Estimated by a model fitted to DFT

gallium(III) antimonide (GaSb), Ti(i) migration, 2+ charge state by ML-r²SCAN -> migration barrier 1.22 eV
zinc-blende SiGe [F-43m], S on Ge's site next to interstitial F, an ordered alloy by estimated HSE (remark: shallow levels aren't counted) -> transition level (+1/-1) above Ev 1.01 eV
elemental silicon (Si), Br–N complex (Br(Si)–N(i)) by surrogate HSE (remark: shallow levels aren't counted) -> double donor level (+2/+1) above Ev 0.65 eV
HfZrO4 [Pc], Ta on Hf's site next to Ti on Zr's site, an ordered alloy by ML-predicted HSE -> pair binding energy (Ta(Hf)[-1] + Ti(Zr)[-1] → (Ta(Hf)–Ti(Zr))[-2], positive means attraction) 0.12 eV
theta-Al2O3 [C2/m], Li on Al's site next to interstitial K by ML-estimated HSE -> pair binding energy (neutral defects, positive means attraction) 6.69 eV
rutile germanium(IV) oxide [P4_2/mnm], F–Zr complex (F(O)–Zr(Ge)) by ML-predicted HSE -> pair binding energy (F(O)[+1] + Zr(Ge)[0] → (F(O)–Zr(Ge))[+1], positive means attraction) 0.17 eV
GaAs [F-43m], Pd migration by the interstitial mechanism, zinc-blende, charge 0 by ML-predicted r²SCAN -> migration barrier 0.3 eV
α-quartz SiO2 [P3221], B on Si's site next to Sc on Si's site by ML-HSE -> pair binding energy (B(Si)[0] + Sc(Si)[-1] → (B(Si)–Sc(Si))[-1], positive means attraction) 0.95 eV
zinc-blende boron nitride, As–Mn complex (As(B)–Mn(i)) by estimated HSE -> pair binding energy (As(B)[+2] + Mn(i)[+1] → (As(B)–Mn(i))[+3], positive means attraction) -1.15 eV
zinc-blende InP [F-43m], Cl on P's site next to a vacancy of In by estimated HSE (remark: shallow levels aren't counted) -> acceptor level (0/-1) above Ev 0.47 eV
bixbyite yttrium sesquioxide, P(i) migration, 5+ charge state by ML-r²SCAN -> migration barrier 2.67 eV
gallium mononitride (GaN), Sb–Cr complex (Sb(Ga)–Cr(i)) by ML-estimated HSE (remark: shallow levels aren't counted) -> transition level (+4/+3) above Ev 0.84 eV
rutile tin(IV) oxide, Ag–Sr complex (Ag(Sn)–Sr(Sn)) by ML-predicted HSE -> pair binding energy (Ag(Sn)[+1] + Sr(Sn)[0] → (Ag(Sn)–Sr(Sn))[+1], positive means attraction) 1.45 eV
2H-moly disulfide, Ni–Cl complex (Ni(Mo)–Cl(i)) by ML-predicted HSE (remark: shallow levels aren't counted) -> double acceptor level (-1/-2) below Ec 0.43 eV
elemental ruthenium (Ru), vacancy-mediated S diffusion on the Ru sublattice by ML-predicted r²SCAN -> migration barrier 1.72 eV
hafnium(IV) oxide (HfO2) [Pca2_1], Re–Si complex (Re(Hf)–Si(Hf)) by ML-estimated HSE -> pair binding energy (Re(Hf)[-2] + Si(Hf)[-2] → (Re(Hf)–Si(Hf))[-4], positive means attraction) -0.15 eV
diamond-cubic carbon, Cr(i) migration, 2+ charge state by ML-estimated HSE -> migration barrier 2.38 eV
4H-carborundum, Cl–Sn complex (Cl(C)–Sn(C)) by estimated HSE (remark: shallow levels aren't counted) -> acceptor level (0/-1) above Ev 2.82 eV
zinc monoxide (ZnO), Cl–O complex (Cl(O)–O(Zn)) by ML-estimated HSE -> pair binding energy (Cl(O)[+1] + O(Zn)[+1] → (Cl(O)–O(Zn))[+2], positive means attraction) 0.5 eV
monoclinic zirconium(IV) oxide [P2_1/c], Ba–La complex (Ba(Zr)–La(Zr)) by estimated HSE (remark: shallow levels aren't counted) -> donor level (+1/0) above Ev 0.5 eV
rhombohedral lanthanum aluminium oxide, Sn(i) migration, neutral charge state by ML-predicted r²SCAN -> migration barrier 1.02 eV
ZnTe [F-43m], Al on Zn's site next to Sc on Zn's site by ML-estimated HSE -> pair binding energy (neutral defects, positive means attraction) 0.78 eV
beta-trisilicon tetranitride, B–C complex (B(Si)–C(Si)) by estimated HSE -> pair binding energy (neutral defects, positive means attraction) 0.92 eV
aluminium nitride (AlN), Hf–Mn complex (Hf(Al)–Mn(Al)) by estimated HSE (remark: shallow levels aren't counted) -> acceptor level (0/-1) above Ev 5.14 eV